Every entry in this file is a machine-learned estimate of what the listed functional would return, not a calculated or measured result. Some random noise has been added.

The value we adopt for the surrogate HSE06 neutral-state binding energy of Sn at a site normally held by Si and one Sc atom in place of a host Ge atom side by side in SiGe is 0.4 eV.
With exchange and correlation described by surrogate HSE06, the binding energy (cost of moving the two defects far apart, all species neutral) for the F-on-Si substitution paired with the Ta interstitial at nearest-neighbour distance in Si (Fd-3m) is about 2.60 eV.
The surrogate HSE06 result for the trapping energy (energy released when the neutral cluster binds one more neutral interstitial) of an extra S atom between lattice sites trapped by the vacancy-centred In4V cluster in germanium is 3.60 eV.
This section concerns Ge with a single B interstitial sitting right next to the Mn_i defect, whose neutral-pair binding energy (positive when the pair is more stable than its separate neutral parts) in surrogate HSE06 is 2.4 eV.
The surrogate HSE06 functional places the incremental binding energy (separate cluster and interstitial minus the combined complex, all neutral) for a single Zr interstitial bound to the Be3V cluster in germanium at 2.98 eV.
Here the binding energy (neutral pair relative to its separate neutral parts, positive if bound) for Nb at an interstitial site and the O_Ge substitutional defect in adjacent positions in the SiGe (F-43m) lattice is given by surrogate HSE06 as 2.23 eV.
Modelling Ge (Fd-3m) containing substitutional C and interstitial Li as nearest neighbours with surrogate HSE06, one finds that the pair dissociation energy (energy needed to split the neutral pair into isolated neutral defects) is 0.16 eV.
Within the surrogate HSE06 approximation, the complex binding energy (sum of the two neutral formation energies minus that of the neutral pair) for the nearest-neighbour configuration of Co substituting for Ge and the W_Ge substitutional defect in SiGe (F-43m) takes the value 0.2 eV.
Applied to a substitutional Ca atom adjacent to an interstitial Nb atom in silicon, surrogate HSE06 gives the pair stabilization energy (energy saved by combining two neutral defects into a neutral complex) as 2.9 eV.
Within the surrogate HSE06 approximation, the complex binding energy (sum of the two neutral formation energies minus that of the neutral pair) for interstitial Pt directly beside a substitutional Mg atom in Ge (Fd-3m) takes the value about 1.3 eV.
The pair binding energy for a complex of the W_i defect and Sc at a site normally held by Si at nearest-neighbour separation in silicon (remark: all defects neutral), according to surrogate HSE06, is 2.0 eV.
Q: What is the surrogate HSE06 interstitial binding energy (relative to the existing neutral cluster and a distant neutral interstitial, positive if bound) for a single Zr interstitial attached to a vacancy whose nearest neighbours include two Zn in silicon? A: 3.1 eV.
If surrogate HSE06 is used for Ge with a single Pt interstitial sitting right next to a substitutional Br atom (remark: all defects neutral), the resulting defect-defect binding energy is about 2.1 eV.
For the 1NN complex of Te on the Ge sublattice with an interstitial Zr atom in germanium, we find the surrogate HSE06 neutral complex binding energy to be about 1.1 eV.
The surrogate HSE06 data give the defect binding energy (pair and separate parts all uncharged, positive means bound) for the 1NN complex of Na substituting for Si with B at a site normally held by Si in SiGe as 1.08 eV.
In this work, the neutral complex binding energy for the W_i defect and the Sc-on-Si substitution on neighbouring sites in SiGe at the surrogate HSE06 level is about 1.9 eV.
For reference, the surrogate HSE06 pair binding energy for interstitial Cr and a single Nb interstitial on neighbouring sites in Si (Fd-3m) (remark: all defects neutral) is 0.79 eV.
